Rough figures, taken from calculations and perturbed at random

With approximate HSE06, we obtain for a single Al atom replacing Hf in the first coordination shell of H at an interstitial site in Hf0.5Zr0.5O2 in hafnia's polar orthorhombic form, with Hf and Zr in alternate (001) planes an energy gain upon Al_Hf(0) + H_i(+1) → Al_Hf–H_i(+1) of 0.02 eV. Calculations on the nearest-neighbour configuration of the Ta_Hf substitutional defect and the Sr-on-Hf substitution in polar orthorhombic HfO2 in Pca21 with approximate HSE06 yield a binding energy (positive if they attract) (Sr_Hf(-2) + Ta_Hf(0) → Sr_Hf–Ta_Hf(-2)) of 0.48 eV. Calculations on a complex of copper replacing a gallium atom and silicon substituting for gallium in cubic GaAs with approximate HSE06 yield a E_C − ε(0/-1) of 1.62 eV. Calculations on a complex of the V_W defect and Nb occupying one W site at nearest-neighbour separation in 2H-WS2 in P63/mmc with approximate HSE06 (remark: Nb_W–v_W(-3) may not be converged) yield a binding energy for Nb_W(-1) + v_W(-2) → Nb_W–v_W(-3) of -0.79 eV. Calculations on Al at a site normally held by Si in the first coordination shell of the P_Si substitutional defect in sinoite (Si2N2O) with approximate HSE06 yield a binding energy (positive if they attract) (Al_Si(-1) + P_Si(-1) → Al_Si–P_Si(-2)) of -0.09 eV. Calculations on O on P's site next to O on P's site in zinc-blende InP in F-43m with approximate HSE06 yield an energy lowering upon pairing, O_P(0) + O_P(0) → O_P–O_P(0) of 0.88 eV. Calculations on Al on In's site next to Al on In's site in bixbyite In2O3 with approximate HSE06 yield a binding energy (positive if they attract) (Fermi level at mid-gap) of -0.54 eV. With approximate HSE06, we obtain for Si at an Al site paired with a Sr_La substitution in rhombohedral perovskite LaAlO3 a binding energy (attraction positive) for Si_Al(+1) + Sr_La(-1) → Si_Al–Sr_La(0) of 0.3 eV. Calculations on a Li atom occupying an Al site beside B substituting for Al in wurtzite AlN with approximate HSE06 yield a 0/-1 level relative to the VBM of 1.62 eV. With approximate HSE06, we obtain for nitrogen on the oxygen site in theta-Al2O3 a E(0/-1) − E_VBM of 2.77 eV. Calculations on the 1NN complex of the Mg-on-Zn substitution with the Ga monovacancy in crystalline InGaZnO4, with Ga and Zn ordered in rows with approximate HSE06 (remark: the host may rearrange around Mg_Zn–v_Ga(0); the host may rearrange around v_Ga(0); v_Ga can rearrange into a lower defect) yield a E_B (neutral) of 0.74 eV. Calculations on a complex of C substituting for B and N in place of one B atom in h-BN in P63/mmc with approximate HSE06 yield a binding energy (positive if they attract) (between neutral defects) of 0.84 eV. With approximate HSE06, we obtain for a nearest-neighbor pair of interstitial H and interstitial C in diamond a +1/0 charge-state transition energy above the VBM of 1.27 eV. Calculations on Ca on the Y sublattice directly beside an empty Y lattice site in C-type Y2O3 with approximate HSE06 (remark: the host may rearrange around Ca_Y–v_Y(0); the host may rearrange around v_Y(+1)) yield a binding energy of the pair in charge state 0 of 0.57 eV. With approximate r2SCAN, we obtain for Na migration by the interstitial mechanism in ZnO in P63mc (wurtzite, charge +1) a rate-limiting migration barrier (within the (0 0 1) plane) of 0.67 eV. With approximate HSE06, we obtain for a single As atom replacing Ge in the first coordination shell of an empty Ge lattice site in rutile GeO2 (remark: As_Ge–v_Ge(+1) can rearrange into a lower defect; the host may rearrange around As_Ge–v_Ge(+1); As_Ge–v_Ge can rearrange into a lower defect; v_Ge(0) can rearrange into a lower defect; the host may rearrange around v_Ge(0); v_Ge can rearrange into a lower defect) a binding energy with the Fermi level at the valence band's top of 0.74 eV.